Machine-learning estimates for real and hypothetical materials.

Calculations on Sr2Ag6Sn3 (space group R-3c) with ML-r2SCAN meta-GGA yield an average interband dielectric loss factor ε″ over the 800–2500 nm band of 31.